Estimated by a model fitted to DFT

Q: What does surrogate HSE06 give for an Al–Cr defect pair (Al$_\text{O}$–Cr$_\text{i}$) in theta-Al$_2$O$_3$?
A: The pair binding energy (Al$_\text{O}$[3+] + Cr$_\text{i}$[+] → (Al$_\text{O}$–Cr$_\text{i}$)[4+], positive if bound) is -0.2 eV.

Task: estimate the surrogate HSE06 result for a F–Si defect pair (F$_\text{O}$–Si$_\text{O}$) in ferroelectric orthorhombic HfO$_2$.
Answer: pair binding energy (F$_\text{O}$[-] + Si$_\text{O}$[2-] → (F$_\text{O}$–Si$_\text{O}$)[3-], positive if bound) 0.64 eV